Estimated by a model fitted to DFT

At the estimated HSE06 level, a nearest-neighbor Mg_In–Na_In pair in zinc blende InP shows a binding energy Eb for Mg_In (q = -1) + Na_In (q = 0) -> (Mg_In–Na_In) (q = -1) (> 0 is attractive) of 0.22 eV.
According to ML-predicted HSE06, Cl on Si's site next to Sb on C's site in 3C-SiC (space group F-43m) has a binding energy Eb for neutral defects (> 0 is attractive) of 1.85 eV.
According to ML-predicted HSE06, a nearest-neighbor Ba_Ti–F_O pair in anatase TiO₂ has a binding energy Eb for Fermi level at the host's own trapped hole's level (> 0 is attractive) of 0.11 eV.
At the estimated HSE06 level, a nearest-neighbor Al_W–Wᵢ pair in tungstenite (WS₂) (space group #194) shows a binding energy Eb for p-type limit, EF = Ev (> 0 is attractive) of 2.22 eV.
At the ML-estimated HSE06 level, a nearest-neighbor F_Se–Hᵢ pair in 2H-WSe₂ shows a binding energy Eb for F_Se (q = -1) + Hᵢ (q = 0) -> (F_Se–Hᵢ) (q = -1) (> 0 is attractive) of 0.99 eV.
At the ML-HSE06 level, a nearest-neighbor Be_Al–Si_N pair in wurtzite AlN shows a binding energy Eb for n-type limit, EF = Ec (> 0 is attractive) of -0.17 eV.
According to ML-HSE06, a nearest-neighbor Ta_Hf–W_Hf pair in monoclinic ordered Hf₀.₅Zr₀.₅O₂ (space group #7) (alloy with ordered site occupancy) has a binding energy Eb for Ta_Hf (q = 0) + W_Hf (q = -1) -> (Ta_Hf–W_Hf) (q = -1) (> 0 is attractive) of 0.31 eV.
According to ML-estimated HSE06, a nearest-neighbor Ca_Zr–W_Zr pair in baddeleyite (ZrO₂) has a binding energy Eb for EF = Ev + Eg/2 (> 0 is attractive) of 1.1 eV.